These calculated values have been blurred a little, so none is exact.

Applied to N on O's site next to Sc on Zr's site in monoclinic ZrO2 (P21/c), approximate DFT (r2SCAN) gives the lowest energy found relative to the nearest pair (charge -2, 4.94 Å apart) as about -0.24 eV.
Evaluating the lowest energy found relative to the nearest pair (charge -2, 4.67 Å apart) for the N–N complex (NO–NO) in C-type Y2O3 with approximate DFT (r2SCAN) gives about 0.1 eV.
Density functional theory with approximate DFT (r2SCAN) puts the lowest energy found relative to the nearest pair (charge -1, 4.27 Å apart) for the Mg–F complex (MgTi–FO) in anatase TiO2 (I4_1/amd) at 0.26 eV.
System: the N–F complex (NO–FO) in HfO2 (Pca2_1); functional: approximate DFT (r2SCAN); lowest energy found relative to the nearest pair (charge 0, 4.81 Å apart): -0.08 eV.
In the case of the P–P complex (PC–PC) in diamond (C), the lowest energy found relative to the nearest pair (charge +2, 3.56 Å apart) from approximate DFT (r2SCAN) is about -1.9 eV.
Entry for the Cl–B complex (ClC–BC) in 4H-SiC: approximate DFT (r2SCAN) lowest energy found relative to the nearest pair (charge +2, 4.35 Å apart) = 0.35 eV.
Within the approximate DFT (r2SCAN) approximation, the lowest energy found relative to the nearest pair (charge +3, 4.3 Å apart) for the vacancy–F complex (VO–FO) in rutile GeO2 takes the value 0.21 eV.
Next is the Sr–C complex (SrHf–CO) in ordered Hf0.5Zr0.5O2 (Pc, ordered arrangement of the alloy atoms), where approximate DFT (r2SCAN) puts the lowest energy found relative to the nearest pair (charge -4, 4.48 Å apart) at -0.79 eV.
Within the approximate DFT (r2SCAN) approximation, the lowest energy found relative to the nearest pair (charge -2, 4.48 Å apart) for N on O's site next to N on O's site in cubic Sc2O3 (Ia-3) takes the value -0.3 eV.
If you need the lowest energy found relative to the nearest pair (charge +2, 4.97 Å apart) for F on O's site next to Hf on Y's site in cubic Y2O3 (Ia-3), approximate DFT (r2SCAN) gives -0.2 eV.
With exchange and correlation described by approximate DFT (r2SCAN), the lowest energy found relative to the nearest pair (charge +3, 3.79 Å apart) for Al on Zn's site next to a vacancy of O in wurtzite ZnO (P63mc) is -0.35 eV.
The approximate DFT (r2SCAN) number for the lowest energy found relative to the nearest pair (charge -1, 3.11 Å apart) of the Ti–C complex (TiSi–CN) in beta-Si3N4 is about -0.4 eV.
Checked the approximate DFT (r2SCAN) lowest energy found relative to the nearest pair (charge 0, 3.96 Å apart) for the F–Al complex (FO–AlZr) in monoclinic ZrO2 (P2_1/c) and got 0.5 eV.
Within approximate DFT (r2SCAN), the lowest energy found relative to the nearest pair (charge -4, 4.6 Å apart) for C on O's site next to Ca on Hf's site in monoclinic HfO2 (P21/c) comes to -0.87 eV.
Within the approximate DFT (r2SCAN) approximation, the lowest energy found relative to the nearest pair (charge +1, 4.9 Å apart) for Al on Ga's site next to Sn on In's site in InGaZnO4 (P2/m, an ordered alloy) takes the value -0.1 eV.
In approximate DFT (r2SCAN), the lowest energy found relative to the nearest pair (charge -1, 4.4 Å apart) associated with the N–Ge complex (NO–GeZr) in monoclinic ZrO2 is about 0.01 eV.
Property: lowest energy found relative to the nearest pair (charge -2, 3.98 Å apart); system: the P–Nb complex (PS–NbMo) in 2H-MoS2; approximate DFT (r2SCAN) value: about -0.48 eV.
